Estimated by a model fitted to DFT

## CaF2, Si_i^0, fluorite-type
ML-predicted HSE06 results
migration barrier: 0.81 eV

## WC-type TaN, Li(Ta) diffusing via V(Ta)
ML-r2SCAN results
migration energy: 2.95 eV

## Ag [Fm-3m], Cr_Ag–V_Ag complex, fcc
surrogate r2SCAN results
long-range migration barrier: 0.58 eV

## HfO2, Re interstitial [+2], monoclinic
ML-estimated r2SCAN results
migration barrier: 3.34 eV

## Y2O3 [Ia-3], Pd(i) with charge +3, bixbyite
ML-r2SCAN results
energy barrier for diffusion (excluding formation): 1.62 eV

## Si, Zr interstitial with charge +2, diamond-cubic
surrogate r2SCAN results
migration barrier: 1.92 eV

## GeO2 [P42/mnm], Mo_int in the +2 charge state, rutile
surrogate r2SCAN results
migration enthalpy: 1.81 eV

## SiC [P63mc], C-site Au with an adjacent C vacancy in the +1 charge state, 4H
ML-estimated r2SCAN results
activation energy for migration: 4.07 eV

## AlAs [F-43m], interstitial Cd diffusion, zinc-blende, charge 0
surrogate r2SCAN results
kinetic barrier to long-range diffusion: 0.88 eV

## GaAs [F-43m], vacancy-mediated W_Ga (V_Ga partner) with charge -2, zinc-blende
surrogate r2SCAN results
migration energy: 2.33 eV

## bixbyite Sc2O3, mobile interstitial Br with charge -1
ML-estimated r2SCAN results
kinetic barrier to long-range diffusion: 1.68 eV

## cubic SiGe [F-43m], interstitial vanadium diffusion, ordered zinc-blende, charge state 0
estimated DFT (r2SCAN) results
migration barrier: 1.34 eV

## zinc-blende ZnS, interstitial Sb in charge state +1
ML-estimated r2SCAN results
migration barrier: 0.74 eV

## zinc-blende GaSb, +1 state of diffusing Pd interstitials
ML-predicted r2SCAN results
migration energy: 0.22 eV

## zinc-blende ZnSe, Ti(i) in charge state +4
ML-estimated HSE06 results
migration barrier: 1.74 eV

## Ga2O3 [C2/m], interstitial Ni diffusion, β-phase, charge 0
estimated HSE06 results
rate-limiting migration barrier: 0.27 eV

## C54 TiSi2, Si-site Al with an adjacent Si vacancy
ML-r2SCAN results
migration barrier: 1.06 eV

## GaP [F-43m], mobile interstitial Pd [+2], zinc-blende
ML-predicted r2SCAN results
migration barrier: 0.75 eV

## GaN, W_Ga-V_Ga pair with charge -3, wurtzite
estimated HSE06 results
rate-limiting migration barrier: 2.8 eV

## bulk 2H-WSe2, B_i in the -1 charge state
ML-r2SCAN results
rate-limiting migration barrier: 1.28 eV

## Si3N4, interstitial Zn atoms, q = 0, β-phase
surrogate r2SCAN results
migration barrier: 0.14 eV

## In2O3 [Ia-3], Ta migration by the interstitial mechanism, bixbyite, charge +4
ML-predicted r2SCAN results
migration barrier: 1.69 eV

## zinc-blende ZnTe, Ta_Zn–V_Zn pair carrying total charge 0
surrogate r2SCAN results
activation energy for migration: 1.5 eV

## Ge [Fd-3m], Sb_Ge bound to a nearest-neighbour Ge vacancy with charge 0, diamond-cubic
ML-estimated r2SCAN results
kinetic barrier to long-range diffusion: 0.92 eV

## NiSi2 [Fm-3m], Mo migration by the vacancy mechanism, fluorite-type, on Si's site, paired with a vacancy of Si
ML-r2SCAN results
activation energy for migration: 1.85 eV

## MgO [Fm-3m], Ge substituting Mg and migrating via a Mg vacancy in charge state -2, rock-salt
ML-r2SCAN results
diffusion barrier: 2.22 eV

## Ta, substitutional Cl on the Ta sublattice diffusing with a Ta vacancy, bcc
ML-predicted r2SCAN results
rate-limiting migration barrier: 1.14 eV

## Co [P63/mmc], C substituting Co and migrating via a Co vacancy, hcp
estimated r2SCAN results
hopping barrier for long-range diffusion: 0.92 eV

## TaC, vacancy-mediated S_Ta (V_Ta partner), rock-salt
ML-r2SCAN results
diffusion barrier: 4.85 eV

## YF3 [Pnma], mobile interstitial Au carrying total charge -1, orthorhombic
ML-predicted HSE06 results
diffusion barrier: 0.97 eV

## ZrO2 [P42/nmc], Re in interstitial configuration in charge state +1, tetragonal
ML-r2SCAN results
kinetic barrier to long-range diffusion: 2.27 eV

## TiO2, Lu_Ti with a neighbouring V_Ti carrying total charge -5, rutile
surrogate r2SCAN results
migration barrier: 2.13 eV